* orthorhombic Tb5GeSi2 (Cmcm): ML-r2SCAN bulk modulus B 71 GPa